The numbers that follow are not calculations or measurements: all are machine-learned estimates of what the specified method would give. Some random noise has been added.

ML-predicted r2SCAN+rVV10 predicts the relaxed separation work (lower of the values for leaving the impurity on the film or on the substrate) for Ni(001) on baddeleyite-type HfO2(001) with 11.4 atoms/nm² of O where the two meet (remark: this method failed a lab check: a work of adhesion's change between two substrates) to be about 0.5 J m-2.
Property: relaxed film-substrate work of separation; system: an overlayer of Pd(111) on RuO2(110) with Ti at 0.83 monolayer coverage at the buried interface (remark: not checked against measurements); ML-predicted r²SCAN value: 3.5 J m-2.
System: the Pt(111)/tetragonal zirconia-type HfO2(101) interface after the addition of 4.5 atoms of F per square nanometre (remark: not checked against measurements); functional: ML-predicted r²SCAN; work of separation: 1.1 J m-2.
Result for WSi2(001) coated with Ga(010), with 1/3 ML of F at the boundary (remark: not checked against measurements), ML-predicted r²SCAN level, work of separation after relaxation: 1.0 J m-2.
The value we adopt for the ML-predicted r2SCAN+rVV10 work of separation (relaxed, with the impurity staying on whichever surface gives the lower energy) of Ag(001) on CaF2(111) with N at 1 monolayer coverage between them (remark: this method failed a lab check: a work of adhesion's change between two substrates) is 0.5 J m-2.
